{"compound": "tetragonal CoGa₃(111) on an orthorhombic Au₂O₃(110) substrate", "method": "ML-r2SCAN+rVV10 with HSE06 band edges", "remark": "this method failed a lab check", "hole barrier height [eV]": 1.28}
{"compound": "Pm-3n W(100) on C2221 Y3TaO7(110)", "method": "ML-r2SCAN+rVV10 with HSE06 band edges", "remark": "this method failed a lab check", "hole barrier height [eV]": 3.97}
{"compound": "cubic HfRu(111) on a rhombohedral BaTiO₃(11-20) substrate", "method": "ML-r2SCAN+rVV10 with HSE06 band edges", "remark": "this method failed a lab check", "hole barrier height [eV]": 3.41}
{"compound": "Fddd TiSi2(111) on Pa-3 RuTe2(100)", "method": "ML-r2SCAN+rVV10 with HSE06 band edges", "remark": "this method failed a lab check", "hole barrier height [eV]": 1.08}
{"compound": "Im-3m Fe(110) on Pm-3m LaAlO3(110)", "method": "ML-r2SCAN+rVV10 with HSE06 band edges", "remark": "this method failed a lab check", "hole barrier height [eV]": 4.03}
{"compound": "orthorhombic Y₃Ge₄(001) on a tetragonal ZnF₂(101) substrate", "method": "ML-r2SCAN+rVV10 with HSE06 band edges", "remark": "this method failed a lab check", "hole barrier height [eV]": 5.30}
{"compound": "Pm-3m Fe4N(110) on P-4m2 AlInAs2(100) [zincblende (110)]", "method": "ML-r2SCAN+rVV10 with HSE06 band edges", "remark": "this method failed a lab check", "hole barrier height [eV]": 0.75}
{"compound": "trigonal HfTe₂(0001) on a tetragonal MgF₂(100) substrate", "method": "ML-r2SCAN+rVV10 with HSE06 band edges", "remark": "this method failed a lab check", "hole barrier height [eV]": 6.64}